Predictions of a model fitted to DFT:

OsRuTiGe (R3̄m, rhombohedral) was studied in ML-r2SCAN, where its resistivity ρ at 300 K equals 24 μΩ·cm.

AlPt₃Ti₂ (Cmmm, orthorhombic) was studied in ML-r2SCAN, where its resistivity ρ at 300 K equals 33 μΩ·cm.

Within ML-r2SCAN, Pd₃PrS₄ (Pm3̄n, cubic) is found to have a resistivity ρ at 300 K of 78 μΩ·cm.

Within ML-r2SCAN, La₈Ni₂PPd₃Rh (Fmmm, orthorhombic) is found to have a resistivity ρ at 300 K of 83 μΩ·cm.

W₆V₅Ta (Immm, orthorhombic) was studied in ML-PBEsol with spin–orbit coupling, where its resistivity ρ at 300 K equals 9 μΩ·cm.

Within ML-r2SCAN, Rh4SnSb3 (Pm) is found to have a resistivity ρ at 300 K of 33 μΩ·cm.

Ag₃In₂Sr₄Ba₅ (Pmm2, orthorhombic) was studied in ML-r2SCAN, where its resistivity ρ at 300 K equals 135 μΩ·cm.

NiTaB (Pnma, orthorhombic) was studied in ML-r2SCAN, where its resistivity ρ at 300 K equals 37 μΩ·cm.

Ca₂HfPo₂Ir₆ (I4/m, tetragonal) was studied in ML-PBEsol with spin–orbit coupling, where its resistivity ρ at 300 K equals 60 μΩ·cm.

Within ML-r2SCAN, Pd₃Sr₂O₃ (Immm, orthorhombic) is found to have a resistivity ρ at 300 K of 28 μΩ·cm.

Pd₂Al₆Nb₃Ti₃Ta₃ (C2/m, monoclinic) was studied in ML-PBEsol, where its resistivity ρ at 300 K equals 65 μΩ·cm.

Ca4LaN3 (R-3m) was studied in ML-r2SCAN, where its resistivity ρ at 300 K equals 37 μΩ·cm.